Learned estimates of DFT results for real and hypothetical materials (not simulated directly)

[ML-r2SCAN on a learned potential's paths] GeTh2N2 (space group I4/mmm, tetragonal), migration of the N interstitial, path: the easiest: E_mig = 0.6 eV
[ML-r2SCAN] amorphous La64Zr22Al14 oxynitride with 17% N (remark: a learned potential made the glass): dielectric constant κ (static) = 25
[ML-PBEsol] Cr3Co2AuC (space group Fd-3m, cubic): predicted band gap = 0.0 eV
[an ML model of the study of adsorption in HSE06+D4 (starting from r2SCAN+rVV10's structures)] NbMn4Rh (space group F-43m, cubic), (100) surface plane: S adsorption energy (HSE06+D4) = -3.1 eV
[ML-r2SCAN] YPt2In2 (space group Fdd2, orthorhombic): formation energy from the elements = -0.9 eV per atom
[ML-r2SCAN+rVV10 with HSE06 band edges] K2HgO2(001) [I4/mmm] grown on P(010) [Cmce]: valence band discontinuity ΔE_v (positive if higher in K2HgO2) = -0.5 eV
[ML-r2SCAN+rVV10 with HSE06 band edges] MgPd(111) [Pm-3m]/PtS(101) [P4_2/mmc] stack (remark: this method failed a lab check): Schottky barrier Φ_n = 0.7 eV
[ML-HSE06] Ho2CuB8O16 (space group Pbam, orthorhombic), (101) surface plane, from the bulk band edges (remark: 4f levels left out): ionization potential = 8.2 eV
[ML-r2SCAN+rVV10] RbPaSb2P (space group C2/c): predicted band gap = 0.1 eV
[ML-r2SCAN+U and HSE06] SrMg2Mn18O48 (space group P-1): high-frequency relative permittivity = 5.6
[ML-HSE06+D3] LiMgCdAlTe4 (space group I-4, tetragonal): predicted band gap = 2.8 eV
[ML-r2SCAN+rVV10 with HSE06 band edges] HfZrO4(001) [P2_1] [ferroelectric hafnia (100)] grown on BeSiN2(010) [Pna2_1]: valence band discontinuity ΔE_v (positive if higher in HfZrO4) = -0.9 eV
[ML-r2SCAN+rVV10] KH(100) [Fm-3m]/WO3(001) [P4/nmm] stack (remark: this method failed a lab check): work of separation = 0.4 J/m^2
[ML-r2SCAN] LiInGaAgSe4 (space group P2_1, monoclinic): mean κ_lat at 300 K with no phonon–isotope scattering (r2SCAN phonon BTE) = 1.6 W m-1 K-1
[ML-r2SCAN] MgCd4Au (space group I4/mcm, tetragonal): predicted band gap = 0.0 eV
[ML-r2SCAN] NiPd on amorphous Al2O3 with 4.5 O/nm² between them (remark: a learned potential made the glass): unrelaxed work of separation = 1.9 J/m^2